Predictions of a model fitted to DFT (not calculations).

Th16Co3NiS12 [I4/mmm] | ML-r2SCAN | G: 46.2 GPa
CaSnSe2 [P4/mmm] | ML-r2SCAN+rVV10 | G: 32.2 GPa
CdIn31P32 [P-3] | ML-r2SCAN+rVV10 | G: 28.3 GPa
Sr5Ge2 [C2/c] | ML-r2SCAN | G: 15.0 GPa
La2Ru3Zn4Ga [P-4m2] | ML-r2SCAN | G: 25.0 GPa
Mn2HfS4 [P4_122] | ML-r2SCAN+rVV10 | G: 27.4 GPa
MgAl2SiO6 [Cm] | ML-r2SCAN | G: 87 GPa
Sc3ZnGa2 [P4/mmm] | ML-r2SCAN | G: 46.7 GPa